Machine-learning estimates, not calculations

estimated HSE06 run on silicon, interstitial N beside O on the Si site finished: binding energy associated with O_Si(0) + N_i(0) → O_Si–N_i(0) = 2.39 eV
ML-estimated HSE06 run on 2H-MoS2, substitutional Cu on the Mo site paired with a single Mn interstitial at nearest-neighbour distance finished: binding energy in the neutral charge state = 3.53 eV